Machine-learning estimates, not calculations

{"compound": "monoclinic HfO2", "system": "Mn on Hf's site next to interstitial N", "method": "surrogate HSE06", "remark": "shallow levels aren't counted", "E_C − ε(-3/-5) [eV]": 1.46}
{"compound": "cubic Sc2O3", "space_group": "Ia-3", "system": "Zr on Sc's site next to interstitial Fe", "method": "surrogate HSE06", "stabilization energy of the pair in Zr_Sc(-1) + Fe_i(0) → Zr_Sc–Fe_i(-1) [eV]": 0.67}
{"compound": "α-Al2O3", "system": "Mn_Al-Al_i complex", "method": "ML-predicted HSE06", "binding energy associated with Mn_Al(0) + Al_i(+3) → Mn_Al–Al_i(+3) [eV]": 0.86}
{"compound": "monoclinic ZrO2", "system": "C_Zr-O_i complex", "method": "estimated HSE06", "remark": "shallow levels aren't counted", "-2/-4 charge-state transition energy above the VBM [eV]": 4.58}
{"compound": "rutile SnO2", "space_group": "P42/mnm", "system": "nearest-neighbour pair of a single Sc atom replacing Sn and Mg substituting for Sn", "method": "surrogate HSE06", "remark": "shallow levels aren't counted", "-2/-3 thermodynamic level below the CBM [eV]": 0.7}
{"compound": "ZnTe", "space_group": "F-43m", "system": "interstitial K atom next to the Hf_Zn substitutional defect", "method": "ML-predicted HSE06", "binding energy (positive if they attract) (between neutral defects) [eV]": 0.26}
{"compound": "alpha-SnO", "space_group": "P4/nmm", "system": "Lu_Sn-Nb_Sn complex", "method": "ML-estimated HSE06", "binding energy (positive if they attract) (between neutral defects) [eV]": 0.91}
{"compound": "4H-SiC", "system": "scandium at a silicon site beside sodium in place of one carbon atom", "method": "ML-predicted HSE06", "remark": "shallow levels aren't counted", "transition level above valence band (-2/-3) [eV]": 2.93}
{"compound": "Hf0.5Zr0.5O2 in hafnia's polar orthorhombic form, with Hf and Zr in alternate (001) planes", "system": "F_i interstitial beside a Be atom occupying a Hf site", "method": "ML-predicted HSE06", "remark": "shallow levels aren't counted", "-1/-3 ionization level above the VBM [eV]": 2.01}
{"compound": "α-quartz SiO2", "system": "oxygen interstitial beside magnesium replacing a silicon atom", "method": "estimated HSE06", "binding energy in the neutral charge state [eV]": 2.5}
{"compound": "ZrSiO4", "space_group": "I41/amd", "system": "interstitially diffusing Pd carrying total charge 0, zircon-type", "method": "surrogate HSE06", "migration enthalpy [eV]": 0.09}
{"compound": "hexagonal La2O3", "system": "Li on La's site next to N on O's site", "method": "ML-HSE06", "fixed-charge binding energy for Li_La(-2) + N_O(0) → Li_La–N_O(-2) [eV]": 0.14}
{"compound": "Ge", "space_group": "Fd-3m", "system": "Mo(i) [+2], diamond-cubic", "method": "ML-estimated r2SCAN", "migration energy [eV]": 1.01}
{"compound": "quartz-type GeO2", "system": "first-neighbour pair formed by a vacant Ge site and one Cu atom in an interstitial position", "method": "ML-predicted HSE06", "binding energy of the complex formed via v_Ge(0) + Cu_i(+1) → v_Ge–Cu_i(+1) [eV]": 2.17}
{"compound": "cuprite (Cu2O)", "system": "complex of a Mn_Cu substitution and zinc substituting for copper", "method": "ML-predicted HSE06", "binding energy for E_F pinned at mid-gap [eV]": -0.09}
{"compound": "bulk 2H-MoS2", "system": "Cu_Mo-N_S complex", "method": "ML-HSE06", "binding energy associated with Cu_Mo(0) + N_S(-1) → Cu_Mo–N_S(-1) [eV]": 0.29}